These calculated values have been blurred a little, so none is exact

approximate HSE06 run on GaSb (F-43m), S(i) carrying total charge 0, zinc-blende (remark: The final single points moved r2SCAN's barrier by -0.23 eV, so it depends on the k-points, or on which electronic state a run finds) finished: long-range migration barrier (in all three dimensions) = 0.94 eV
approximate HSE06 run on litharge-type SnO, Y-on-Sn substitution in the first coordination shell of an interstitial H atom finished: binding energy with the Fermi level at the conduction band's bottom = 1.46 eV
approximate HSE06 run on silicon, complex of Ga at a Si site and a Cu atom at an interstitial site finished: binding energy (positive if they attract) (between neutral defects) = 1.28 eV
approximate HSE06 run on BN, interstitial Ti atom in charge state +2, zinc-blende finished: rate-limiting migration barrier (in all three dimensions) = 1.22 eV
approximate HSE06 run on rutile GeO2 (P42/mnm), Si_Ge-V_O complex finished: E(+2/0) − E_VBM = 2.49 eV
approximate HSE06 run on wurtzite GaN (P63mc), scandium at a gallium site beside lithium substituting for gallium finished: reaction energy gain for Li_Ga(-2) + Sc_Ga(0) → Li_Ga–Sc_Ga(-2) = 0.34 eV
approximate HSE06 run on ZnO (P63mc), La interstitial with charge +3, wurtzite (remark: In r2SCAN a form with the displaced host atom further from the guest, or the host further rearranged, lies up to 0.5 eV below the lowest compact form) finished: activation energy for migration (in all three dimensions) = 1.82 eV
approximate HSE06 run on 4H-SiC, interstitial H atom immediately neighbouring Ga at a site normally held by Si finished: neutral complex dissociation energy = 3.3 eV